Estimates, from a fitted model

Columns: ML-estimated shear wave velocity [km·s⁻¹]; ML-estimated bulk modulus [GPa]; ML-estimated thermal expansion coefficient [10⁻⁶/K]; ML-estimated thermal conductivity [W/m·K]
LaNb2Cr4 = 2.4 130 8 10.7